Predictions of a model fitted to DFT for known or invented materials (not calculations)

When Dy2Re3Si5 [P4/mnc] is calculated with ML-r2SCAN, the ωp,max is 2.75 eV. When Al9Hf2Ir3 [Cmcm] is calculated with ML-r2SCAN, the ωp,max is 1.52 eV. When LaIr2Al [Pnma] is calculated with ML-r2SCAN, the ωp,max is 2.85 eV. We ran ML-r2SCAN on Y2RhAl2 [C2/m] and found that its ωp,max is 3.80 eV.